Task: estimate the ML-r2SCAN+rVV10 result for a Ni (111) coating on B-terminated TaB₂ (0001) (remark: this method failed a lab check).
Answer: reversible work per unit area to separate the interface into two free surfaces 4.23 J/m2

Task: estimate the ML-r2SCAN+rVV10 result for a K (110) coating on Si-terminated V₃Si (111) (remark: this method failed a lab check).
Answer: reversible work per unit area to separate the interface into two free surfaces 1.06 J/m2

Q: What does ML-r2SCAN+rVV10 give for a W (110) coating on Li₂CO₃ (001) (remark: this method failed a lab check)?
A: The reversible work per unit area to separate the interface into two free surfaces is 0.48 J/m2.

Task: estimate the ML-r2SCAN+rVV10 result for a CuAu (101) coating on BaO (110) (remark: this method failed a lab check).
Answer: reversible work per unit area to separate the interface into two free surfaces 1.06 J/m2

Q: What does ML-r2SCAN+rVV10 give for CuZn(110) on LaGaO3(120) (orthorhombic perovskite structure) (remark: this method failed a lab check)?
A: The reversible work per unit area to separate the interface into two free surfaces is 1.01 J/m2.

Task: estimate the ML-r2SCAN+rVV10 result for Rh(001) on Ru-ended RuSi(111) (caesium chloride structure) (remark: this method failed a lab check).
Answer: reversible work per unit area to separate the interface into two free surfaces 4.62 J/m2

Q: What does ML-r2SCAN+rVV10 give for an AgMg (110) coating on Ta₂O₅ (100) (remark: this method failed a lab check)?
A: The reversible work per unit area to separate the interface into two free surfaces is 1.03 J/m2.

Q: What does ML-r2SCAN+rVV10 give for a Nb (110) coating on Ta₂O₅ (110) (remark: this method failed a lab check)?
A: The reversible work per unit area to separate the interface into two free surfaces is 1.96 J/m2.

Q: What does ML-r2SCAN+rVV10 give for In(101) on Bi2O3(−101) (bismite structure) (remark: this method failed a lab check)?
A: The reversible work per unit area to separate the interface into two free surfaces is 0.52 J/m2.

Q: What does ML-r2SCAN+rVV10 give for Au(001) on Hf-ended HfB2(0001) (aluminium diboride structure) (remark: this method failed a lab check)?
A: The reversible work per unit area to separate the interface into two free surfaces is 4.45 J/m2.

Q: What does ML-r2SCAN+rVV10 give for an Os (0001) coating on ScN (001) (remark: this method failed a lab check)?
A: The reversible work per unit area to separate the interface into two free surfaces is 2.07 J/m2.

Q: What does ML-r2SCAN+rVV10 give for a Ru (0001) coating on MoSi₂ (110) (remark: this method failed a lab check)?
A: The reversible work per unit area to separate the interface into two free surfaces is 5.06 J/m2.